Surrogate-model predictions for materials that may not exist.

glassy Ge₃₄P₁₉Te₃₉S₈ by ML-r2SCAN+rVV10 (remark: a learned potential made the glass) → gravimetric density 4.79 g/cm^3
amorphous Te73Co27 oxynitride with 40% N by ML-r2SCAN+rVV10 (remark: a learned potential made the glass) → gravimetric density 5.22 g/cm^3
Si0.53B0.47OxNy glass (N/(N+O) = 0.13) by ML-r2SCAN+rVV10 (remark: a learned potential made the glass) → gravimetric density 2.10 g/cm^3
glassy 81SnO₂·16GeO₂·3ZnO by ML-r2SCAN+rVV10 (remark: a learned potential made the glass) → gravimetric density 6.23 g/cm^3